Predictions of a model fitted to DFT for real and hypothetical materials:

ML-HSE06 + spin-orbit coupling gives In0.375Al0.625As0.875Sb0.125/AlAs0.125Sb0.875 on In0.375Al0.625As(001) (remark: this method failed a lab check) a conduction band discontinuity ΔEc (positive if higher in AlAs0.125Sb0.875) of 0.1 eV. ML-HSE06 + spin-orbit coupling gives Si/In0.4375Al0.4375Ga0.125As, coherently strained to (001)-oriented GaP (remark: this method failed a lab check) a conduction band discontinuity ΔEc (positive if higher in In0.4375Al0.4375Ga0.125As) of 0.2 eV.